Predictions of a model fitted to DFT for known or invented materials:

- AgSrAsO4 (#63), substitutional carbon on the arsenic site (CAs): ML-DD-RSH-CAM (remark: further charges may be stable) (0/-1) acceptor level above the valence band 2.44 eV